Surrogate-model predictions

compound, space group, system, method, remark, charge transition level (-2/-3) below the conduction band minimum [eV]
monoclinic HfO2, P21/c, La_Hf-Fe_i pair, ML-HSE06, shallow levels aren't counted, 0.05